Machine-learning estimates for materials that may not exist (not simulated directly).

We ran ML-r2SCAN+rVV10 on CaHfTaHSe6 [I-4c2, tetragonal] and found that its electron effective mass m* is 0.78 m₀.
When Fr4MgHgPb2Br12 [Cm, monoclinic] is calculated with ML-r²SCAN, the electron effective mass m* is 0.57 m₀.
When TlGdSe2 [R-3m, rhombohedral] is calculated with ML-r2SCAN+rVV10, the electron effective mass m* is 1.27 m₀.
When K4Na2BiP [P-6m2, hexagonal] is calculated with ML-r2SCAN+rVV10, the electron effective mass m* is 0.142 m₀.
We ran ML-r²SCAN on ScNiO3 [P-31m, trigonal] and found that its electron effective mass m* is 2.33 m₀.
We ran ML-r²SCAN on Pu(SO3)2 [P21/c] and found that its electron effective mass m* is 20.6 m₀.
We ran ML-r2SCAN+rVV10 on WO(P2O7) [C2/m] and found that its electron effective mass m* is 1.37 m₀.
We ran ML-r2SCAN+rVV10 on RbBTl2As2 [P-42m, tetragonal] and found that its electron effective mass m* is 0.33 m₀.
When CoZrO3 [P4mm] is calculated with ML-r²SCAN, the electron effective mass m* is 1.41 m₀.
We ran ML-r2SCAN+rVV10 on Ag2SnSeO2 [Cmc21] and found that its electron effective mass m* is 0.186 m₀.
We ran ML-r2SCAN+U on RaFe2(P2O7)2 [P-1, triclinic] and found that its electron effective mass m* is 30 m₀.
When Y4OsF4 [C2/c, monoclinic] is calculated with ML-r2SCAN+rVV10, the electron effective mass m* is 2.66 m₀.
When MgZn2Cl6 [C2/m, monoclinic] is calculated with ML-r2SCAN+U+rVV10, the electron effective mass m* is 0.43 m₀.
When CH10Cl3MnNSe2 [P21/c] is calculated with ML-r2SCAN+U+rVV10, the electron effective mass m* is 2.9 m₀.
When HoTe2O5Br [P-1] is calculated with ML-r2SCAN+rVV10, the electron effective mass m* is 0.94 m₀.
We ran ML-r2SCAN+U on LaSbO3 [Pnma, orthorhombic] and found that its electron effective mass m* is 1.28 m₀.
When C24H18ClCo2KO8 [P-1, triclinic] is calculated with ML-r2SCAN+rVV10, the electron effective mass m* is 17.9 m₀.
We ran ML-r²SCAN on RbTlMgAt6 [Imma, orthorhombic] and found that its electron effective mass m* is 0.34 m₀.
We ran ML-r2SCAN+rVV10 on C2H5K2BrO5Se2 [P21/c, monoclinic] and found that its electron effective mass m* is 2.36 m₀.
We ran ML-r2SCAN+U on ScFe3(BO3)4 [R32, rhombohedral] and found that its electron effective mass m* is 30 m₀.
When Mg2NaGaO4 [P2/m] is calculated with ML-r2SCAN+U, the electron effective mass m* is 0.36 m₀.
We ran ML-r2SCAN+U+rVV10 on Na2VCl4F2 [C2/m, monoclinic] and found that its electron effective mass m* is 18.0 m₀.
We ran ML-r2SCAN+U on Mg7NiSi4O16 [P-1] and found that its electron effective mass m* is 41 m₀.
We ran ML-r2SCAN+rVV10 on KAgSnBr6 [P312] and found that its electron effective mass m* is 0.74 m₀.
We ran ML-r2SCAN, over all directions on Sr6Cu12TeS11 [P-42m, tetragonal] and found that its electron effective mass m* is 0.32 m₀.
When Fr2TaSCl5 [I4mm, tetragonal] is calculated with ML-r2SCAN+rVV10, the electron effective mass m* is 2.12 m₀.
We ran ML-r2SCAN+U on Mg2HfSnO6 [R3, rhombohedral] and found that its electron effective mass m* is 0.43 m₀.
We ran ML-r2SCAN, without spin-orbit coupling, over all directions on RbScS2 [R-3m, rhombohedral] and found that its electron effective mass m* is 0.69 m₀.
We ran ML-r2SCAN, without spin-orbit coupling, over all directions on Rb3Na5Ta3NbO14 [C2/m, monoclinic] and found that its electron effective mass m* is 1.77 m₀.
We ran ML-r2SCAN+rVV10 on C20H39N5O7 [P1, triclinic] and found that its electron effective mass m* is 11.1 m₀.
We ran ML-r²SCAN on Pb2ZrTiO6 [R3m, rhombohedral] and found that its electron effective mass m* is 1.89 m₀.
We ran ML-r2SCAN+rVV10 on La2GeBi2S7 [I-4m2, tetragonal] and found that its electron effective mass m* is 0.47 m₀.